| Crystal | Space group | Case | Functional | Migration barrier [eV] |
|---|---|---|---|---|
| cobalt aluminum germanide (Co5Al3Ge2) | R-3m, No. 166 | migration of the Al vacancy, path: the easiest | ML-r2SCAN on a learned potential's paths | 1.35 |
| La3Sc4AlNi3S15 | R3, No. 146 | migration of the Ni vacancy, ion charge: 2, path: the easiest | ML-r2SCAN on a learned potential's paths | 1.09 |